Estimates from a network trained on simulations for materials that may not exist (not simulated directly).

Task: estimate the ML-r2SCAN+rVV10 result for amorphous zinc tin gallium oxide (Sn/(Zn+Sn+Ga) = 0.28, Ga/(Zn+Sn+Ga) = 0.26) (remark: a learned potential made the glass).
Answer: density 5.9 g/cm³

Q: What does ML-DFT-r2SCAN give for rhodium in nickel at 400 K?
A: The free energy of segregation to grain boundaries is -0.3 eV.

Task: estimate the ML-DFT-r2SCAN result for orthorhombic Ir₂RhV₃ (space group Pnnm, #58).
Answer: phonon-limited resistivity at 300 K 29 μΩ cm

Q: What does ML-r2SCAN+rVV10 give for Ti2SnGeSe2S6 (space group P4/nmm)?
A: The mean electron mass is 0.5 m_e.

Task: estimate the ML model of a dielectric-dependent hybrid + spin-orbit coupling result for a BiScO₃/KNbO₃ heterostructure on CaTiO₃(001) (remark: this method failed a lab check).
Answer: electron barrier from the first layer into the second -1.6 eV

Q: What does ML-DFT-r2SCAN give for orthorhombic Cr₃OF₇ (space group Pmn2₁, #31)?
A: The estimated band gap is 2.1 eV.

Task: estimate the ML-r2SCAN+rVV10 result for monoclinic Sc₂Ge₂TeF₁₃ (space group P2₁/c, #14).
Answer: energy of formation -3.2 eV/atom

Q: What does ML-r2SCAN+rVV10 with HSE06 band edges give for a film of Ru(0001) on Ca-terminated CaTiO₃(010)?
A: The electron barrier is 1.1 eV.

Task: estimate the ML-r2SCAN with HSE06 band edges result for NbC on top of α-Ga₂O₃(112̄0) (remark: this method failed a lab check).
Answer: electron barrier 0.4 eV

Task: estimate the ML-DFT-HSE06 result for the (100) facet of cubic lanthanum arsenide (space group Fm3̄m, #225) (from the bulk band edges).
Answer: ionization energy 4.1 eV

Q: What does ML-DFT-r2SCAN give for hexagonal In₂SrAs₂ (space group P6₃/mmc, #194) (T/K = 300)?
A: The isotopically pure lattice thermal conductivity is 5 W/(m K).

Q: What does ML-r2SCAN+rVV10 with HSE06 band edges give for the R3̄m RbSmS₂(101̄4)/Pnma SnS(100) heterointerface (remark: 4f levels left out)?
A: The valence offset (film less substrate) is -1.1 eV.

Q: What does ML-r2SCAN+rVV10 give for a-MgZrHfLaON (13.4 at.% Mg, 13.4 at.% Zr, 10.9 at.% Hf, 4.2 at.% La, 38.4 at.% O and 19.8 at.% N) (remark: a learned potential made the glass)?
A: The formation energy is -2.8 eV/atom.

Q: What does ML-r2SCAN+U give for orthorhombic aluminum tungstate?
A: The mean electron mass is 8 m_e.

Q: What does ML-r2SCAN+rVV10 give for the CoSi₂(111)–monolayer MoSSe (S side down) interface?
A: The unrelaxed work of separation is 0.4 J/m².

Q: What does ML-DFT-r2SCAN give for rhombohedral Ti₈Mg₂La₆N₉ (space group R3m, #160)?
A: The bulk modulus is 109 GPa.

Task: estimate the ML-r2SCAN+rVV10 result for triclinic C₁₁H₁₀S₂Zn₄ (space group P1̄, #2).
Answer: estimated band gap 3.1 eV

Q: What does ML-r2SCAN+rVV10 with HSE06 band edges give for the P6₃mc BeO(101̄0)/F4̄3m CdS(100) heterointerface?
A: The valence offset (film less substrate) is -2.5 eV.

Q: What does ML-DFT-r2SCAN give for La2Ni3AsP3Pd7 (space group P-4m2)?
A: The shear modulus is 45 GPa.

Task: estimate the ML-DFT-r2SCAN result for monoclinic WZnLuRbO₆ (space group P2₁, #4).
Answer: hole mass 5 m_e

Q: What does ML-r2SCAN+rVV10 give for amorphous silicon calcium aluminum oxide (Ca/(Si+Ca+Al) = 0.33, Al/(Si+Ca+Al) = 0.3) (remark: a learned potential made the glass)?
A: The formation energy is -3.2 eV/atom.

Task: estimate the ML-r2SCAN+rVV10 result for a-AlSiYON (13.9 at.% Al, 13.9 at.% Si, 13 at.% Y, 41.5 at.% O and 17.8 at.% N) (remark: a learned potential made the glass).
Answer: density 3.8 g/cm³

Q: What does ML-r2SCAN+rVV10 with HSE06 band edges give for Bi(0001) on V2O5(001) (shcherbinaite structure)?
A: The electron barrier is 0.5 eV.

Q: What does an ML model of the study of adsorption in HSE06 (starting from r2SCAN's structures) give for the (0001) facet of hexagonal Ru₇Ta₃Si₆ (space group P6̄2m, #189)?
A: The adsorption energy of N by HSE06 is -1.2 eV.

Q: What does ML-DFT-r2SCAN give for rhombohedral SrPdBaSi (space group R3m, #160)?
A: The plasma frequency is 2.7 eV.

Q: What does ML-r2SCAN+rVV10 with HSE06 band edges give for the NiAl(110)–monolayer WS₂ interface (remark: this method failed a lab check)?
A: The electron barrier is 0.7 eV.

Task: estimate the ML-DFT-r2SCAN result for orthorhombic Cd₂Zn (space group Imma, #74).
Answer: phonon-limited resistivity at 300 K 10 μΩ cm

Task: estimate the ML-HSEsol result for monoclinic PtMgLi₄Se₄ (space group C2/m, #12).
Answer: electronic permittivity 6.0

Q: What does ML-DFT-r2SCAN give for one magnesium and one gallium atom with their lattice sites swapped in tetragonal MgGaLa₂O (space group P4/mmm, #123) (charge: 0)?
A: The energy to exchange two nearby atoms is 1.4 eV.

Q: What does ML-r2SCAN+rVV10 give for monolayer MoSe2 on ZrC(100)?
A: The unrelaxed work of separation is 0.6 J/m².

Q: What does ML-r2SCAN+rVV10 give for the (0001) surface of VSe (space group P63/mmc)?
A: The ionization energy is 5.1 eV.

Task: estimate the ML-DFT-r2SCAN result for PtSi3As2 (space group P1) (remark: without LO-TO splitting).
Answer: top optical phonon 471 cm-1